K$_{3}$CePu$_{2}$Se$_{6}$ (potassium cerium plutonium selenide) (C2/m) by ML-HSE06 hybrid DFT -> clamped-ion dielectric permittivity ε(∞) 4.81